crystal & space group & case & method & result \\
\hline
Cu$_{2}$GeO$_{3}$(100) slab & Cmc2$_{1}$ & - & ML-RPBE & adsorption energy of N by RPBE 2.40 eV \\
Sc6PdAg5 & Cmmm & (010) surface & an ML model of the study of adsorption in HSE06 (starting from r2SCAN's structures) & adsorption energy of N by HSE06 -2.16 eV \\